Machine-learning estimates, not calculations

With ML-estimated r2SCAN+rVV10, we obtain for Pm-3m RuAl(100) on I41md NbAs(101) a work of separation per unit area of 4.89 J/m².

With ML-estimated r2SCAN+rVV10, we obtain for the cubic SnTe(110)/cubic SiGe(110) interface a work of separation per unit area of 1.01 J/m².